Estimates, from a fitted model

ML-estimated volume per atom [Å³]:
Sr<sub>2</sub>Zn<sub>2</sub>MoSeO<sub>2</sub>: 17.9
LiH<sub>7</sub>PO<sub>6</sub>: 9.1
NiH<sub>6</sub>C<sub>2</sub>Te<sub>2</sub>O<sub>6</sub>: 12.4
Y2Mn2Co3Ge8: 16.0
PrRh3S: 16.9
Ba<sub>5</sub>Tm<sub>8</sub>Be<sub>4</sub>O<sub>21</sub>: 13.2
NaP<sub>4</sub>BrO<sub>6</sub> (space group No. 62): 16.5
KMnInS<sub>3</sub>: 26
CuSiF<sub>6</sub>: 11.7
Ba<sub>3</sub>Si<sub>2</sub>P<sub>4</sub>: 28
Ca<sub>3</sub>GeCl<sub>2</sub>S<sub>4</sub>: 24
C<sub>4</sub>HCl<sub>2</sub>CsO<sub>4</sub>: 16.8
Cs<sub>3</sub>Pr<sub>3</sub>Sc<sub>2</sub>Se<sub>9</sub>: 32
Rb2CdI4: 46
Bi<sub>7</sub>Co<sub>8</sub>N<sub>12</sub>Nd<sub>21</sub>: 21
YbGe<sub>2</sub>Au<sub>2</sub>: 19.6
Ni3Ag2As3HO12: 11.6
NaRh<sub>2</sub>F<sub>7</sub>: 12.3
Co<sub>2.72</sub>Ni<sub>0.25</sub>Zn<sub>1.01</sub>N<sub>0.95</sub>O<sub>0.07</sub>: 10.6
Na<sub>2</sub>CdI<sub>2</sub>S: 31
Sr<sub>13</sub>Si<sub>10</sub>H<sub>12</sub>O<sub>34</sub>F<sub>10</sub>: 12.3
Zr<sub>3</sub>Ca<sub>10</sub>H<sub>4</sub>O<sub>18</sub>: 12.5
K2Y2Ge3F20: 14.7
Nb3CsYCl11: 25
Mn6Pd5 (space group C2/c): 14.9
Co<sub>3</sub>Ge<sub>0.4</sub>Sn<sub>1.6</sub>S<sub>2</sub>: 15.3
Al<sub>5</sub>Ni<sub>2</sub>: 14.2
DyKO8S2: 13.4
Cs<sub>6</sub>K<sub>3</sub>InSb<sub>4</sub>: 44
Sc2Ir2O7 (space group Fd-3m): 10.9
Mg5O8: 9.5
Ti<sub>3</sub>Cd<sub>3</sub>Bi<sub>2</sub>O<sub>12</sub>: 12.8